ML-HSE06 + SOC gives Ge1 Hg1 K2 Te4 (I$\bar{4}$2m) a conduction-band effective mass of 0.29 m_0.
ML-r²SCAN gives Al3 Ga2 I9 S1 (P1) a conduction-band effective mass of 1.56 m_0.
ML-r²SCAN+rVV10 gives C$_{10}$H$_{10}$CoN$_{12}$O$_{2}$ (P2$_{1}$/c) a conduction-band effective mass of 11.6 m_0.
ML-r²SCAN+rVV10 gives Bi1 Br1 S2 Sn1 (C2/m) a conduction-band effective mass of 0.31 m_0.
ML-r²SCAN predicts that AgFeGeO4 (I-4) has a conduction-band effective mass of 1.10 m_0.
ML-r²SCAN+rVV10 gives Ca6 Cl2 I16 Na3 Y1 (P6$_{3}$) a conduction-band effective mass of 4.0 m_0.
ML-r²SCAN gives H4 Na2 O7 Te2 (P$\bar{1}$) a conduction-band effective mass of 1.87 m_0.
ML-r²SCAN predicts that Cr1 O6 Pb1 Ti1 (P312) has a conduction-band effective mass of 3.0 m_0.
ML-r²SCAN+U predicts that Sr3MgMn12Co4O32 (C2/m) has a conduction-band effective mass of 3.8 m_0.
ML-r²SCAN gives Ba2 F9 Sn1 Tl3 (P$\bar{3}$m1) a conduction-band effective mass of 0.88 m_0.
ML-r²SCAN+rVV10 gives Ba1 H13 Hf3 O11 P1 (P2$_{1}$) a conduction-band effective mass of 3.3 m_0.
ML-r²SCAN+rVV10 gives Al2 Ge1 Te1 (I$\bar{4}$2d) a conduction-band effective mass of 0.38 m_0.